Estimates for ideal, clean interfaces

When the Ga2AsP(100) [P-4m2] [zincblende (110)]/RuSi(110) [P213] interface is calculated with ML-predicted r2SCAN+rVV10, the work of separation is 2 J/m².
When the ZrTe3(10-1) [P21/m]/AlB2(0001) [P6/mmm] interface is calculated with ML-predicted r2SCAN+rVV10, the work of separation is 0.99 J/m².
We ran ML-predicted r2SCAN+rVV10 on the PtO2(100) [Pnnm]/RbAu(110) [Pm-3m] interface and found that its work of separation is 1.44 J/m².
We ran ML-predicted r2SCAN+rVV10 on the PtGe2(010) [Pnnm]/ZrTe3(001) [P21/m] interface and found that its work of separation is 0.83 J/m².